A fitted model's guesses for real and hypothetical materials (not simulated directly)

crystal, space group, case, theory, remark, result
Ga2Te3, Cc, "I on Te's site, in the growth that favours it most", ML-r2SCAN+rVV10 with HSE06 band edges, further charges may be stable, formation energy with Fermi level in mid gap 1.2 eV
BiSc3O6, Cmc2_1, -, ML-r2SCAN+U, -, shear modulus 56 GPa
Ta8MnY7O8N16(010) surface, P1, -, ML-DFT (r2SCAN), -, surface energy 1.7 J/m2
SiPdRuO6, I41md, F on O's site, ML-r2SCAN with HSE06 band edges, further charges may be stable, transition level above valence band (+1/0) 1.3 eV
Mn8Ga, R-3, (10-10) surface, ML-DFT (r2SCAN), -, work function 4.1 eV
LuCsPo2, R-3m, -, ML-r2SCAN+rVV10, -, energy of formation -1.3 eV/atom
Ca4BiSbI2, P2/m, (001) surface, ML-r2SCAN+rVV10, -, ionization energy 4.0 eV
P63/mmc Re(0001) on P-3m1 Cs2PtC2(10-10), -, -, ML-r2SCAN+rVV10 with HSE06 band edges, this method failed a lab check, electron barrier 1.5 eV
IrSbP, P2_1/c, "Sn_P, at the defect's most favorable μ limit", ML-r2SCAN with HSE06 band edges, further charges may be stable, formation energy with Fermi level in mid gap 0.6 eV
ordered Ba0.5Ca0.5Se2F10, P-3, -, ML-r2SCAN+rVV10, -, mean electron mass 4 m_e
Al9ZnMg2, P4/mmm, "Al–Zn antisite pair, charge: 0", ML-DFT (r2SCAN), -, energy to exchange two nearby atoms -0.1 eV
amorphous Si3N4 on GaN, -, -, ML-r2SCAN with hybrid band edges, a learned potential made the glass; this method failed a lab check, electron barrier 1.9 eV